Learned estimates of DFT results for real and hypothetical materials (not calculations):

We ran ML-HSE06 on Ge20H14ClN (P-1) and found that its estimated electronic band gap is 1.56 eV.